Likewise, Sr3N0.92O0.06P0.6Sb0.4 (Pm-3m) possesses an ML-estimated bandgap of 1.2 electron-volts.